Estimates, from a fitted model

compound | ML-estimated melting point [K]
Al$_{6}$F$_{4}$O$_{2}$: 1300
Hf$_{2}$Mn: 1700
GdBrO4: 1100
LuRh$_{6}$: 2100
BeB: 1900
Cl$_{14}$LaRb$_{3}$Si$_{2}$: 610
SrBrI: 940
ZrAg$_{2}$: 1500